ML-r2SCAN gives orthorhombic Sr5In2Si2 (Cmce) an estimated band gap of 0.00 eV.
ML-r2SCAN+rVV10 gives bilayer SnTe2 (remark: this method failed a lab check) a work of separation of 0.323 J/m².
ML-r2SCAN gives an amorphous SiO2/HfO2 gate stack with 3.6×10¹⁴ cations/cm² in its 50% B–50% W oxide dipole layer (remark: a learned potential made the glass; this method failed a lab check; the HfO2 is largely crystalline) a threshold shift of -0.211 V.
ML-r2SCAN gives trigonal MoAs2Te2 (P3m1) (remark: without LO-TO splitting) a highest zone-center phonon frequency of 310 cm-1.
ML-r2SCAN with hybrid band edges predicts that amorphous Zr0.9Ta0.1O2.05 on monolayer MoS2 (remark: a learned potential made the glass; this method failed a lab check) has an electron barrier of 1.75 eV.
an ML model of a dielectric-dependent hybrid with spin–orbit coupling predicts that the junction between Sr0.5Ca0.5TiO3 and Sr0.5Pb0.5TiO3 (substrate: PbZr0.5Sn0.5O3(001)) (remark: this method failed a lab check) has an electron barrier from the first layer into the second of -0.14 eV.
ML-r2SCAN with HSE06 band edges predicts that a magnesium-for-lutetium substitution in monoclinic LuInO3 (C2/m) (remark: further charges may be stable) has a transition level above valence band (0/-1) of 1.04 eV.
ML-r2SCAN+rVV10 predicts that monolayer phosphorene on Ti3C2Cl2 has a unrelaxed work of separation of 0.26 J/m².